Machine-learning estimates, not calculations

- α-Al2O3, F_i interstitial beside Zn on the Al site: ML-HSE06 (remark: shallow levels aren't counted) -1/-2 ionization level above the VBM 2.44 eV
- 4H-SiC, B at a C site paired with a F atom occupying a C site: surrogate HSE06 pair binding energy for a Fermi level at the valence band's top 0.9 eV
- monoclinic HfO2, first-neighbour pair formed by a single K interstitial and the H interstitial: ML-predicted HSE06 fixed-charge binding energy (q = +2) -0.07 eV